ML-r²SCAN+rVV10 with HSE06 band edges predicts that Ta(110) bonded to Al-terminated LiAlO₂(101) (γ-LiAlO2 structure) has an electron barrier of 2.64 eV. ML-r²SCAN+U and HSE06 gives Cr₂Y₂BaO₇ [I4/mmm] a static dielectric constant of 20.9. ML-DFT-r2SCAN gives a (110)-oriented SnMg₂SrSi surface [I4mm] a surface energy of 0.72 J/m². ML-DFT-r2SCAN gives a-Fe₀.₄₅Pt₀.₃₄Ge₀.₁₁B₀.₁ (remark: a learned potential made the glass) a formation energy of -0.13 eV/atom. an ML model of a learned potential predicts that amorphous Sb48Sc35Ti17 oxynitride with 19% N has a density of 4.71 g/cm³. ML-DFT-r2SCAN predicts that amorphous SiO₂/HfO₂ with a mixed-oxide dipole layer (50% B, 50% Ta) (remark: a learned potential made the glass; this method failed a lab check; the HfO2 is largely crystalline) has a threshold shift of -0.218 V. ML-DFT-r2SCAN gives HfScMgRb₃O₆ [P-6c2] an electronic permittivity by r2SCAN of 3.56. ML-DFT-r2SCAN predicts that In2MnScSe4 [P2/m] has an estimated band gap of 0.00 eV. ML-r²SCAN+rVV10 predicts that Mn₃TeSe₂ [P-3m1] has a shear modulus of 31.2 GPa. ML-r²SCAN+rVV10 with HSE06 band edges predicts that Ir(111) bonded to SrSnO₃(001) (orthorhombic perovskite structure) has an electron barrier of 0.73 eV. ML-r²SCAN+rVV10 with HSE06 band edges gives P63/mmc Ti2AlC(0001) on Pnma ScAlO3(100) (remark: this method failed a lab check) an electron barrier of 1.72 eV. ML-r²SCAN with hybrid band edges predicts that amorphous Ge₂Sc₂O₇ on top of Si (remark: a learned potential made the glass; this method failed a lab check) has an electron barrier of 1.07 eV.